{"compound": "LaMnC", "space_group": "P-1", "method": "ML-r2SCAN", "abs(P(EF)) [%]": 0.3}